Surrogate-model predictions

Within ML-predicted HSE06, a defect pair of substitutional C on the O site and a H interstitial in cubic Y2O3 (Ia-3) (remark: shallow levels aren't counted) is found to have an ε(0/−) − E_v of 3.46 eV.

Within ML-predicted HSE06, a defect pair of a substitutional Au dopant and a Cl interstitial in diamond cubic Si (Fd-3m) is found to have an E_bind (energy cost of separating the pair) for (Au_Si–Cl_i)⁰ from Au_Si⁻ + Cl_i⁺ of 1.25 eV.

Within ML-estimated HSE06, a defect pair of substitutional Re on the Ga site and the Ga self-interstitial in beta-Ga2O3 is found to have an E_bind (energy cost of separating the pair) for (Re_Ga–Ga_i)⁶⁺ from Re_Ga³⁺ + Ga_i³⁺ of -2.43 eV.

Within ML-estimated r²SCAN, interstitial As (As_i) diffusion in Al5Y3O12 (Ia-3d) (garnet, +3 charge state) is found to have a migration barrier of 1.24 eV.

Within ML-HSE06, F on O's site next to Sc on Al's site in alpha-Al2O3 (R-3c) (remark: shallow levels aren't counted) is found to have an ε(−/3−) − E_v of 7.59 eV.

Within estimated HSE06, a defect pair of substitutional Si on the O site and substitutional Ta on the Hf site in m-HfO2 is found to have an E_bind (energy cost of separating the pair) for (Si_O–Ta_Hf)⁵⁺ from Si_O⁴⁺ + Ta_Hf⁺ of -0.57 eV.

Within ML-estimated HSE06, a defect pair of substitutional Cr on the Ge site and a Mn interstitial in zincblende Si0.5Ge0.5 (F-43m) (compositionally ordered alloy) (remark: shallow levels aren't counted) is found to have an ε(+/0) − E_v of 0.86 eV.

B on W's site next to Hf on W's site in 2H-WS2 (P63/mmc) was studied in surrogate HSE06, where its E_bind (energy cost of separating the pair) for neutral pair from neutral constituents equals 0.57 eV.

A defect pair of substitutional Sr on the La site and a Co interstitial in rhombohedral AlLaO3 was studied in surrogate HSE06, where its E_bind (energy cost of separating the pair) for (Sr_La–Co_i)²⁻ from Sr_La⁻ + Co_i⁻ equals 0.07 eV.

Within surrogate HSE06, a defect pair of substitutional O on the N site and the Ga self-interstitial in α-GaN (remark: shallow levels aren't counted) is found to have an ε(4+/2+) − E_v of 1.2 eV.

A defect pair of substitutional F on the P site and substitutional K on the In site in zincblende InP was studied in ML-HSE06, where its E_bind (energy cost of separating the pair) for (F_P–K_In)⁺ from F_P²⁺ + K_In⁻ equals 2.15 eV.

Within surrogate HSE06, interstitial Mn (Mn_i) diffusion in C (Fd-3m) (diamond-cubic, +3 charge state) is found to have a migration barrier of 1.96 eV.

Within surrogate HSE06, a defect pair of substitutional La on the Zr site and a Ni interstitial in monoclinic ZrO2 is found to have an E_bind (energy cost of separating the pair) for (La_Zr–Ni_i)⁻ from La_Zr⁻ + Ni_i⁰ of 0.34 eV.

A defect pair of substitutional Ag on the Si site and substitutional P on the Si site in β-Si3N4 was studied in ML-predicted HSE06 (remark: shallow levels aren't counted), where its ε(0/−) − E_v equals 1.65 eV.

Within surrogate r²SCAN, interstitial Co (Co_i) diffusion in SiC (P63mc) (4H, +3 charge state) is found to have a migration barrier of 2.99 eV.

A defect pair of substitutional Hf on the W site and a N interstitial in 2H-WSe2 was studied in ML-HSE06, where its E_bind (energy cost of separating the pair) for p-type limit, E_F = E_v equals 1.51 eV.

A defect pair of a missing La atom and a Fe interstitial in A-La2O3 was studied in ML-predicted HSE06 (remark: shallow levels aren't counted), where its ε(+/0) − E_v equals 1.53 eV.

A defect pair of substitutional C on the N site and substitutional Ga on the N site in c-BN was studied in ML-predicted HSE06 (remark: shallow levels aren't counted), where its ε(+/0) − E_v equals 1.63 eV.

A defect pair of a Si-on-N antisite defect and a missing N atom in sinoite (Si2N2O) was studied in surrogate HSE06, where its E_bind (energy cost of separating the pair) for (Si_N–V_N)⁺ from Si_N⁰ + V_N⁺ equals 0.81 eV.

A defect pair of substitutional Zr on the Si site and a Cr interstitial in α-quartz SiO2 (P3221) was studied in ML-estimated HSE06, where its E_bind (energy cost of separating the pair) for (Zr_Si–Cr_i)⁻ from Zr_Si⁰ + Cr_i⁻ equals 1 eV.

Within ML-predicted HSE06, a defect pair of substitutional Sr on the Zr site and substitutional W on the Hf site in ordered Hf0.5Zr0.5O2 (Pc) (compositionally ordered alloy) is found to have an E_bind (energy cost of separating the pair) for (Sr_Zr–W_Hf)⁵⁻ from Sr_Zr²⁻ + W_Hf³⁻ of -0.53 eV.

Mo on S's site next to Ti on Mo's site in 2H-MoS2 (P63/mmc) was studied in estimated HSE06 (remark: shallow levels aren't counted), where its ε(+/0) − E_v equals 0.02 eV.

Within ML-estimated HSE06, interstitial vanadium diffusion in HfSiO4 (I41/amd) (zircon-type, neutral) is found to have a migration barrier of 0.92 eV.

A defect pair of substitutional Li on the Zn site and substitutional Zr on the Zn site in ZnGaInO4 (P2/m) (compositionally ordered alloy) was studied in surrogate HSE06, where its E_bind (energy cost of separating the pair) for (Li_Zn–Zr_Zn)⁺ from Li_Zn⁻ + Zr_Zn²⁺ equals 0.9 eV.